Predictions of a model fitted to DFT for materials that may not exist (not calculations):

Calculations on BaFe4O11Se2 in C2/c, no. 15 with ML-r2SCAN+U yield a gap to the next-higher conduction band in the same spin channel of 0.01 eV.
Calculations on BaNi2O8P2 in R-3m, no. 166 with ML-DFT (r2SCAN) yield a gap to the next-higher conduction band in the same spin channel of 0.02 eV.